Estimates for ideal, clean interfaces

{"formula": "CaTi2O4(021) covered by Ti3AlC2(0001)", "xc": "ML-predicted r2SCAN+rVV10", "work of separation [J/m²]": 3.3}
{"formula": "Zr-terminated SrZrO3(101) with an Au(111) overlayer", "xc": "ML-predicted r2SCAN+rVV10", "remark": "this method failed a lab check: a work of adhesion's change between two substrates", "work of separation [J/m²]": 1}
{"formula": "Ti3Ge(101) covered by β-Co(111)", "xc": "ML-predicted r2SCAN+rVV10", "work of separation [J/m²]": 3.9}
{"formula": "AgInTe2(110) covered by CoSb3(110)", "xc": "ML-predicted r2SCAN+rVV10", "work of separation [J/m²]": 1}